Properties predicted by machine learning for materials that may not exist (not first-principles results).

Crystal & Symmetry & Method & Isotropic part of the surface stress tensor (positive for tension) [N/m] \\
\hline
Cr4TeS2(130) surface & Cmcm & ML-DFT-r2SCAN & 1.08 \\
La2Ag(221) surface & P4/mmm & ML-DFT-r2SCAN & 0.67 \\
cadmium selenide(100) surface & F-43m & ML-r2SCAN+rVV10 & 0.08 \\
LiHfGe(101) surface & I4/mmm & ML-DFT-r2SCAN & 0.85 \\
Ba6C5N2(001) surface & Pmmn & ML-DFT-r2SCAN & 0.24 \\
Ba2UIrO6(100) surface & P2_1/c & ML-DFT-r2SCAN & 0.66 \\
magnesium fluoride(101) surface & P4_2/mnm & ML-r2SCAN+U & 0.89 \\
RaW2O6(10-11) surface & P-31m & ML-DFT-r2SCAN & 0.36 \\
Sr3In2As4(121) surface & C2/c & ML-r2SCAN+rVV10 & 0.37 \\
TaBiP2S6(001) surface & P-1 & ML-r2SCAN+rVV10 & 0.11 \\
Y3ScO6(21-34) surface & R-3 & ML-DFT-r2SCAN & 0.23 \\
RbHg5Cl11(001) surface & C2/m & ML-r2SCAN+rVV10 & 0.03 \\